Compound; Space group; Method; Abbe number
C₄H₁₀N₄O₂; P1̄; ML-r2SCAN+rVV10 shifted to the HSE06 gap; 48.4
CaCdCl4; C2/m; ML-r2SCAN+rVV10 shifted to the HSE06 gap; 40.5